Estimates, from a fitted model

Columns: ML-estimated modulus of compression [GPa]; ML-estimated Debye temperature [K]; ML-estimated atomic volume [Å³/atom]
Ba2K17N3: 6.0 110 55.6
Ca10RuCl6O9: 68 384 17.07
La0.57Ca0.43MnO3: 155 504 11.31
SrS0.3Te0.7: 41.6 229 33.8
Al0.9Ga0.1PO4 [C222_1, No. 20]: 22.0 441 13.99
AlNiFe: 138 429 12.36
P2Au0.2Cu0.8: 91 372 16.85
Ca2ZnSbN: 62 329 21.5
TaNCr2O8: 124 491 11.27
Sr3ZrIr3O11: 160 353 12.92
NdAgSe2: 57 210 25.1
ZnYb2O4: 142 388 13.03
ScPt3B [P4mm, No. 99]: 198 286 14.28
K2CrSi(MnO4)3: 55 415 13.98
SbN: 51 305 16.86
LaV2FeO6: 160 477 11.07